# Predictions of a model fitted to DFT for real and hypothetical materials

ML-r2SCAN+rVV10 run on Rh(001) on VC(001) (rock salt structure) (remark: this method failed a lab check) finished: work of separation W_sep = 3.85 J m⁻²
ML-r2SCAN+rVV10 run on VFe2Ge (Fm-3m), (311) surface finished: specific surface energy = 2.55 J m⁻²
ML-r²SCAN run on BaSc2F8 (No. 5) finished: estimated VBM–CBM gap = 6.95 eV
ML-r²SCAN run on Mn3AlO (Pm-3m), (111) surface finished: workfunction = 4.50 eV